Neither calculated nor measured, every value below is a machine-learned model's estimate of what the named method would find. Some random noise has been added.

The ML-predicted HSE06 data give the binding energy for neutral pair from neutral constituents (> 0 is attractive) for fluorine on the oxygen site next to gold on the hafnium site in m-HfO₂ as 5.2 eV.
What does ML-predicted r²SCAN+rVV10 give for the relaxed separation work of vanadium(110) on lithium niobate-type lithium tantalate (101̄0) with 0.59 ML of aluminum trapped beneath the film (remark: this method failed a lab check: a work of adhesion's change between two substrates)? 1.4 J m-2.
[ML-predicted HSE06] The E_bind (neutral pair from neutral constituents, energy released on pairing) for the antimony-oxygen pair (SbS–OS) in 2H-MoS₂ (P6₃/mmc) is about 0.1 eV.
Within ML-predicted HSE06, the complex binding energy (neutral defects, positive means attraction) for the Ru_B-Te_As associate in zinc-blende BAs comes to 0.17 eV.
The sequential binding energy (energy with which the preformed neutral cluster holds one further neutral interstitial) for one scandium atom in an interstitial position attached to the vacancy-centred Sb3V cluster in Si (elemental silicon), according to ML-predicted HSE06, is 1.6 eV.
If ML-predicted HSE06 is used for the (V_{B}–Cr_{i}) defect complex in cubic BAs, the resulting pairing energy (neutral defects, isolated defects minus complex) is about 3.30 eV.
The ML-predicted r2SCAN data give the interface segregation energy for the Al_i defect at the buried interface of Hf₃Si₂ (U3Si2 type)-covered silicon(001) (remark: an idealized interface) as -1.7 eV.
We consider a F–Sb defect pair (F$_{i}$–Sb$_{C}$) in 4H-SiC, for which the ML-predicted HSE06 complex binding energy for neutral defects (> 0 is attractive) is about 2.9 eV.
Turning to the B-Co pair (B$_{\mathrm{C}}$–Co$_{\mathrm{C}}$) in diamond (C), the ML-predicted HSE06 E$_{bind}$ (neutral defects, positive = bound) amounts to 1.9 eV.
For a system consisting of the Cuᵢ-Wᵢ associate in zinc blende SiGe (F-43m, atomically ordered alloy), the ML-predicted HSE06 binding energy of the complex (positive means attraction) for neutral pair from neutral constituents is 0.8 eV.
The short answer is that the ML-predicted r2SCAN bulk-to-interface segregation energy for a single carbon atom replacing Si placed at the platinum monogermanide (MnP type)-on-silicon(111) interface (remark: an idealized interface) is -0.73 eV.
At the ML-predicted HSE06 level, the binding energy (positive if they attract) (between neutral defects) for the copper–niobium complex (Cuᵢ–Nbᵢ) in silicon is 0.4 eV.
ML-predicted HSE06 predicts the binding energy (positive if they attract) (between neutral defects) for a substitutional Mg dopant adjacent to a substitutional Co dopant in diamond cubic Si to be 1.3 eV.
At the ML-predicted r2SCAN level, the relaxed separation energy per unit area for a film of molybdenum(110) on V-terminated A15-type trivanadium silicide (001) with boron impurities at 3.4e14 cm⁻² at the interface (remark: not checked against measurements) is 4.2 J m-2.
Our ML-predicted HSE06 estimate of the total binding energy for the In2SeV complex in diamond cubic Si (No. 227) (remark: all defects neutral) is about 6.01 eV.
